Surrogate-model predictions

Pnma SrZrO3(010) on P4/nmm LaOF(001) by ML-predicted r²SCAN+rVV10 → work of interfacial separation 1.93 J/m²
Im-3m V(110) on Cmcm ZrTe5(021) by ML-predicted r²SCAN+rVV10 → work of interfacial separation 2.25 J/m²
cubic ZrW2 (111) on hexagonal Ni3N (0001) by ML-predicted r²SCAN+rVV10 → work of interfacial separation 5.48 J/m²
orthorhombic Y3TaO7 (110) on rhombohedral Bi2Te2S (0001) by ML-predicted r²SCAN+rVV10 → work of interfacial separation 0.37 J/m²
tetragonal MnPt (101) on orthorhombic Zn2PN3 (100) by ML-predicted r²SCAN+rVV10 (remark: this method failed a lab check: work of separation) → work of interfacial separation 1.73 J/m²
orthorhombic Cu3Al (001) on orthorhombic SrCaSi (001) by ML-predicted r²SCAN+rVV10 (remark: this method failed a lab check: work of separation) → work of interfacial separation 1.97 J/m²
TiAl(101) on Zr-ended SrZrO3(010) (orthorhombic perovskite structure) by ML-predicted r²SCAN+rVV10 (remark: this method failed a lab check: a work of adhesion's change between two substrates) → work of separation (WoS) 1.56 J/m²
cubic GdSb (100) on monoclinic ZrTe3 (001) by ML-predicted r²SCAN+rVV10 → work of interfacial separation 0.97 J/m²
cubic NbO (110) on cubic Co2MnSn (110) by ML-predicted r²SCAN+rVV10 → work of interfacial separation 2.88 J/m²
P21/m Nb2Se3(10-1) on Ibam Ba2ZnAs2(010) by ML-predicted r²SCAN+rVV10 (remark: this method failed a lab check: work of separation) → work of interfacial separation 0.66 J/m²
Au (111) in contact with C-ended Ti3AlC (001) by ML-predicted r²SCAN+rVV10 (remark: this method has passed no lab check, and failed one on pairs that react) → work of separation (WoS) 2.57 J/m²
Pm-3m ErMg(100) on P63/mmc Ru(10-11) by ML-predicted r²SCAN+rVV10 → work of interfacial separation 3.97 J/m²
Co (0001) in contact with KBr (110) by ML-predicted r²SCAN+rVV10 (remark: this method failed a lab check: a work of adhesion's change between two substrates) → work of separation (WoS) 0.49 J/m²
orthorhombic Pd3S (111) on tetragonal TaO2 (110) by ML-predicted r²SCAN+rVV10 → work of interfacial separation 1.88 J/m²
hexagonal NbAu2 (11-20) on orthorhombic CdP2 (100) by ML-predicted r²SCAN+rVV10 (remark: this method failed a lab check: work of separation) → work of interfacial separation 1.55 J/m²
P-31c Ti3O(0001) on P63/mmc Ti2InN(0001) by ML-predicted r²SCAN+rVV10 → work of interfacial separation 4.55 J/m²
hexagonal Mg (10-10) on orthorhombic YScO3 (100) by ML-predicted r²SCAN+rVV10 (remark: this method failed a lab check: work of separation) → work of interfacial separation 1.23 J/m²
cubic Mo (110) on trigonal BaMg2P2 (0001) by ML-predicted r²SCAN+rVV10 (remark: this method failed a lab check: work of separation) → work of interfacial separation 2.01 J/m²
cubic Ag (110) on cubic LiZnN (110) by ML-predicted r²SCAN+rVV10 (remark: this method failed a lab check: work of separation) → work of interfacial separation 1.38 J/m²
Pnma SrRuO3(010) on I4/mmm NbPd3(001) by ML-predicted r²SCAN+rVV10 → work of interfacial separation 4.29 J/m²
Fm-3m Co2FeAl(111) on P-3m1 PtS2(0001) by ML-predicted r²SCAN+rVV10 (remark: this method failed a lab check: work of separation) → work of interfacial separation 2.24 J/m²
hexagonal Ti3SiC2 (0001) on hexagonal Ti2GaN (0001) by ML-predicted r²SCAN+rVV10 → work of interfacial separation 5.97 J/m²
TiO2 (112) [I41/amd] on tetragonal ZnGa2Se4 (100) by ML-predicted r²SCAN+rVV10 → work of interfacial separation 0.25 J/m²
cubic Co2MnSi (111) on rhombohedral Ba3Nb2O8 (0001) by ML-predicted r²SCAN+rVV10 (remark: this method failed a lab check: work of separation) → work of interfacial separation 0.59 J/m²